Estimates for ideal, clean interfaces

orthorhombic barium metasilicate (001) covered by cubic LaRh2(111) by surrogate r²SCAN+rVV10 (remark: this method failed a lab check: work of separation) → work of separation W_sep 1.1 J/m^2
cubic yttrium monoselenide (100) covered by fcc copper(110) by surrogate r²SCAN+rVV10 → work of separation W_sep 1.6 J/m^2
hexagonal sodium antimonide (10-10) covered by cubic zinc sulfide (110) by surrogate r²SCAN+rVV10 → work of separation W_sep 0.45 J/m^2
α-Ti2Se(110) covered by cubic ScPt(110) by surrogate r²SCAN+rVV10 → work of separation W_sep 2.64 J/m^2
rhombohedral sodium yttrium sulfide (0001) covered by cubic nickel monoaluminide (110) by surrogate r²SCAN+rVV10 (remark: this method failed a lab check: work of separation) → work of separation W_sep 0.48 J/m^2
rutile iridium oxide (110) covered by cubic LuPd(100) by surrogate r²SCAN+rVV10 → work of separation W_sep 5.6 J/m^2
R-3c Ga2O3(01-12) on Fm-3m Rb2TeCl6(100) by surrogate r²SCAN+rVV10 → work of separation W_sep 0.35 J/m^2
orthorhombic yttrium fluoride (101) covered by ε-GaSe(0001) by surrogate r²SCAN+rVV10 → work of separation W_sep 0.26 J/m^2
hexagonal molybdenum mononitride (11-20) covered by orthorhombic Zr3AlN(001) by surrogate r²SCAN+rVV10 → work of separation W_sep 3.76 J/m^2
tetragonal chromium dioxide (101) covered by D03 triiron silicide (111) by surrogate r²SCAN+rVV10 → work of separation W_sep 2.81 J/m^2
cubic chromium nitride (100) covered by double perovskite tricalcium tungstate (001) by surrogate r²SCAN+rVV10 → work of separation W_sep 2.03 J/m^2
cubic ScAuSn(110) covered by cubic lead telluride (110) by surrogate r²SCAN+rVV10 → work of separation W_sep 1.64 J/m^2